ML estimates for real and hypothetical materials (not first-principles results).

ML-HSE06 run on HgH24Pb2WC14O20 [P1, #1] finished: predicted Eg = 3.46 eV
ML-r2SCAN run on Sr3Ag3Sn4Sb2Pd3 [Cm, #8] finished: orientation-averaged linear expansion coefficient α(300 K) = 16.4 ppm/°C